formula & space group & case & method & remark & result \\
\hline
RbCo3Ir4O12 & Im-3 & (100) surface & ML-r²SCAN & - & surface energy per unit area 1.31 J m-2 \\
amorphous Sb93Mg7 oxide & - & - & ML-r²SCAN & a learned potential made the glass & low-frequency dielectric constant 14.7 \\
crystalline Hf3Ru on amorphous Al2O3 & - & - & ML-r²SCAN & a learned potential made the glass; this method failed a lab check & WF_eff 3.71 eV \\
Cr8 Mg3 Mn3 Se21 & Pm & (12$\bar{1}$) surface plane & ML-RPBE & - & CO adsorption energy (RPBE) -0.67 eV \\